crystal, symmetry, theory, remark, result
ZrAl2Fe9Ge9, C2/m, ML-DFT (r2SCAN), -, elastic shear modulus 87 GPa
crystalline Ti3NbC4 on amorphous Al2O3, -, ML-DFT (r2SCAN), a learned potential made the glass, unrelaxed work of separation 1.07 J m⁻²
W2CoB2, Immm, ML-DFT (r2SCAN), -, plasma frequency 4.44 eV
melt-quenched amorphous Zr0.65Y0.19La0.16O1.82, -, ML-r2SCAN+rVV10, a learned potential made the glass, E_form -3.74 eV atom⁻¹
amorphous Cu88Ti12 oxide, -, ML-DFT (r2SCAN), a learned potential made the glass, static relative permittivity 15.7
CoCuGe4, "P4/mmm, #123", ML-DFT (r2SCAN), -, elastic shear modulus 38.5 GPa
ScGe2 (010) contact on MgS (100), -, ML-r2SCAN+rVV10 with HSE06 band edges, this method failed a lab check, Schottky barrier Φ_n 0.77 eV
melt-quenched amorphous Nb0.81Ti0.19Ox, -, ML-r2SCAN+rVV10, a learned potential made the glass, elastic modulus (E) 73 GPa